Predictions of a model fitted to DFT for possibly hypothetical materials (not first-principles results).

Crystal	Symmetry	System	Functional	Remark	Result
ZrSc7Ta5N (zirconium scandium tantalum nitride)	R3m	-	ML-DFT (r2SCAN)	-	resistivity ρ at 300 K 151 uOhm cm
non-crystalline S-Te-Si-As (35 at.% Te, 20 at.% Si and 6 at.% As, balance S)	-	-	ML-r2SCAN+rVV10	a learned potential made the glass	energy of formation -0.3 eV/atom
intermetallic Sc2Mg2Zn	Immm	(112) surface plane	ML-RPBE	-	DFT-RPBE adsorption energy E_ads of Cl -2.4 eV
intermetallic BeAl15Re7Ag3	P-3m1	-	ML-DFT (r2SCAN)	-	predicted energy band gap 0.0 eV
amorphous Cr79Zr14Ba7 oxide	-	-	ML-r2SCAN+rVV10	a learned potential made the glass	Young's modulus (Y) 46 GPa
Sr2BeAs2	I-42d	(100) surface	ML-r2SCAN+rVV10	-	valence band maximum below the vacuum level 3.5 eV
Fe2GeO5	Cc	(33-1) surface plane, from the bulk band edges	ML-DFT (r2SCAN)	-	valence band maximum below the vacuum level 7.2 eV
ZnV5O12	P1	-	ML-r2SCAN+U	-	average electron effective mass 5 m₀
TaFe2C3 (tantalum iron carbide)	P-62m	-	ML-DFT (r2SCAN)	-	shear modulus μ 146 GPa
cadmium telluride (001) contacted by VNi2Ga	-	-	ML-r2SCAN with HSE06 band edges	this method failed a lab check	n-type barrier height 0.3 eV
non-crystalline SiB1.875C6.5N3.125 (2.898 g/cm3)	-	-	ML-r2SCAN+rVV10	a learned potential made the glass	energy of formation 0.0 eV/atom
Zr3Cr2Ge3Pt10	I4mm	(110) surface plane	ML-RPBE	-	DFT-RPBE adsorption energy E_ads of C 2.3 eV
non-crystalline tantalum silicon oxide (Ta0.71Si0.29O2.355)	-	-	an ML model of a learned potential	-	ρ 5.3 g/cm^3
copper aluminum ditelluride (103)/Ba3As2O8(01-15)	-	-	ML-r2SCAN+rVV10	this method failed a lab check	work of separation per unit area 0.9 J/m^2
AlGaAs2(110) contacted by RhSn	-	-	ML-DFT (r2SCAN)	-	interfacial energy γ 0.8 J/m^2
amorphous SiO2–HfO2 dielectric stack incorporating a layer of Po–Sr–O with cation fractions of 75% Po and 25% Sr	-	-	ML-DFT (r2SCAN)	a learned potential made the glass; this method failed a lab check; the HfO2 is largely crystalline	ΔV_T -0.94 V
lanthanum(001) deposited on calcium tungstate (112)	-	-	ML-r2SCAN+rVV10 with HSE06 band edges	-	n-type barrier height 0.8 eV
Li2MgSiTe4	I-4	Si vacancy	ML-r2SCAN with HSE06 band edges	further charges may be stable	ε(+1/0) − E_v 0.8 eV
Ag2PO3F	C2/c	-	ML-DFT (r2SCAN)	-	electronic contribution to the dielectric constant 3.3
diamond(111) contacted by iron germanide	-	-	ML-r2SCAN with HSE06 band edges	this method failed a lab check	n-type barrier height 4.1 eV
InGaAs (93.75% In)/AlAsSb (62.5% Sb) interface (substrate: GaSb(110))	-	-	ML-HSE06 with spin–orbit coupling	this method failed a lab check	barrier height for electrons going from the first layer to the second layer 1.3 eV
Mn4V2SiS3O8	P21/m	Mn migration by the interstitial mechanism, charge: 2, path: the easiest	ML-HSE06 on a learned potential's paths	-	migration energy 1.0 eV
InTi on an a-SiO2 substrate	-	-	ML-DFT (r2SCAN)	a learned potential made the glass; this method failed a lab check	EWF 4.1 eV
Mg2CaAl2P4	P-1	-	ML-r2SCAN+rVV10	without LO-TO splitting	maximum zone-center phonon frequency (no LO-TO splitting) 455 cm-1